Properties predicted by machine learning for materials that may not exist (not first-principles results):

With an ML model of a learned potential, we obtain for non-crystalline SiTaAlOxNy (Si:Ta:Al = 51:34:15, O:N = 88:12) a ρ_mass of 4.14 g/cm³.

With an ML model of a learned potential, we obtain for amorphous Ge60Sc25Al15 oxynitride with 40% N a ρ_mass of 3.92 g/cm³.

With an ML model of a learned potential, we obtain for amorphous Te25As24S28Se23 a ρ_mass of 4.18 g/cm³.

Calculations on non-crystalline As0.06Te0.76S0.18 with an ML model of a learned potential yield a ρ_mass of 5.33 g/cm³.

With an ML model of a learned potential, we obtain for non-crystalline AlGeYOxNy (Al:Ge:Y = 65:28:7, O:N = 70:30) a ρ_mass of 3.54 g/cm³.

With an ML model of a learned potential, we obtain for non-crystalline GeLaTaOxNy (Ge:La:Ta = 67:22:11, O:N = 66:34) a ρ_mass of 5.19 g/cm³.

With an ML model of a learned potential, we obtain for non-crystalline SiSrOxNy (Si:Sr = 76:24, O:N = 72:28) a ρ_mass of 3.08 g/cm³.

Calculations on non-crystalline Ga0.08Ge0.25Se0.67 with an ML model of a learned potential yield a ρ_mass of 4.09 g/cm³.

With an ML model of a learned potential, we obtain for non-crystalline AlSiLaOxNy (Al:Si:La = 58:22:20, O:N = 92:8) a ρ_mass of 3.67 g/cm³.

Calculations on amorphous Si54Sr27La11Y8 oxide with an ML model of a learned potential yield a ρ_mass of 3.69 g/cm³.

With an ML model of a learned potential, we obtain for amorphous Si50Sr29La12Al9 oxide a ρ_mass of 3.59 g/cm³.

Calculations on non-crystalline Ta0.81Sr0.19O2.215 with an ML model of a learned potential yield a ρ_mass of 6.09 g/cm³.

With an ML model of a learned potential, we obtain for non-crystalline YSiScOxNy (Y:Si:Sc = 52:30:18, O:N = 69:31) a ρ_mass of 4.35 g/cm³.

Calculations on non-crystalline Al0.76Sc0.24O1.5 with an ML model of a learned potential yield a ρ_mass of 3.17 g/cm³.

Calculations on amorphous Ge26Si18Se21Te35 with an ML model of a learned potential yield a ρ_mass of 4.44 g/cm³.

Calculations on non-crystalline Ta0.67Al0.33O2.17 with an ML model of a learned potential yield a ρ_mass of 5.77 g/cm³.